Machine-learning estimates, not calculations

Formula, Functional, Remark, Ideal work of separation [J m⁻²]
face-centered cubic Au(100) with a cubic LaPd3(111) overlayer, surrogate r2SCAN+rVV10, -, 2.68
film of CoAl(110) on Ti2N(111), surrogate r2SCAN+rVV10, "this method has passed no lab check, and failed one on pairs that react", 3.11
orthorhombic Ca2Ga2O5(110) with a cubic ThN(100) overlayer, surrogate r2SCAN+rVV10, this method failed a lab check: work of separation, 1.88
P4/mbm Mo3B2(201) on F-43m NiMnSb(110), surrogate r2SCAN+rVV10, -, 3.41
Fm-3m ErSb(100) on Fm-3m Au(110), surrogate r2SCAN+rVV10, -, 1.88
orthorhombic YGe(001) with a cubic YIr2(110) overlayer, surrogate r2SCAN+rVV10, -, 3.09
Pm-3m SrMg(111) on Imma BaAg2(011), surrogate r2SCAN+rVV10, -, 1.08
D03-ordered Fe3Al(110) with a tetragonal Nb5Se4(110) overlayer, surrogate r2SCAN+rVV10, -, 2.06
B2 HoHg(110) with a face-centered cubic Al(110) overlayer, surrogate r2SCAN+rVV10, -, 2.07
orthorhombic perovskite NaMgF3(001) with a monoclinic Ta6S(10-1) overlayer, surrogate r2SCAN+rVV10, this method failed a lab check: work of separation, 0.98
rhombohedral NaBiO3(0001) with a hexagonal SrAg5(0001) overlayer, surrogate r2SCAN+rVV10, this method failed a lab check: work of separation, 2.48
orthorhombic AuSn4(001) with a body-centered cubic Ra(110) overlayer, surrogate r2SCAN+rVV10, -, 1.44